Rough figures, taken from calculations and perturbed at random.

[approximate PBE0] The association energy (isolated defects minus complex) for Cl_O^{•} + N_O^{•••••} -> (Cl_O-N_O)^{••••••} for Cl on O's site next to N on O's site in monoclinic ZrO2 (P21/c) (remark: Cl_O–N_O(+6) may not be converged) is 0.1 eV.
If approximate HSE06 is used for the S_C–P_C pair in diamond (C), the resulting association energy (isolated defects minus complex) for P_C^{×} + S_C′ + e⁻ -> (P_C-S_C)′′ is about 1.74 eV.
With exchange and correlation described by approximate r2SCAN+rVV10 with HSE06 band edges, the E_v(SiC) - E_v(MoS2) for a 6H SiC(0001)B/MoS2(0001) [R3m] heterostructure is 0.10 eV.
The entry for MgAl2S4 on Sb2Te3 records the approximate r2SCAN+rVV10 with HSE06 band edges E_c(MgAl2S4) - E_c(Sb2Te3) as about 1.8 eV.
The entry for C_Si at the a-Ti0.50Si0.50/Si contact (plane 4, site 1, 4 Si neighbours, wide sample 5) records the approximate r2SCAN (VASP, relaxed) shift in the Schottky barrier for electrons as about 0.05 eV.
Approximate r2SCAN predicts the metastable (-/0) level relative to the valence band maximum for Ge on Y's site next to Si on Y's site in cubic Y2O3 (Ia-3) to be 4.37 eV.
The predicted E_c(Mo0.5W0.5Se2) - E_c(SnS2) for a bilayer with MoxW1−xSe2 (x = 0.5) on top of SnS2, using approximate r2SCAN+rVV10 with HSE06 band edges, is about 0.94 eV.
The value we adopt for the approximate r2SCAN+rVV10 with HSE06 band edges E_v(Bi2Se3) - E_v(BiOBr) of a bilayer with BiOBr on top of Bi2Se3 (remark: this method failed a lab check: barrier for holes) is about 1.7 eV.
